Within ML-r2SCAN meta-GGA, the (110) facet of Ca₁₇Fe₁₂ (I4̄3m) is found to have an electron work function of 2.74 eV.